B1 LiF(100)/rhombohedral Bi₂Te₃(0001) interface by ML-r2SCAN+rVV10 (remark: this method failed a lab check) => ideal work of separation 0.21 J/m²
4H SiC(112̄0)/cubic CrN(100) interface by ML-r2SCAN+rVV10 (remark: this method failed a lab check) => ideal work of separation 3.45 J/m²
tetragonal Ga₂Te₅(100)/zircon-type HfSiO₄(110) interface by ML-r2SCAN+rVV10 (remark: this method failed a lab check) => ideal work of separation 0.27 J/m²
cubic MgSe₂(100)/tetragonal SrMoO₄(001) interface by ML-r2SCAN+rVV10 (remark: this method failed a lab check) => ideal work of separation 0.65 J/m²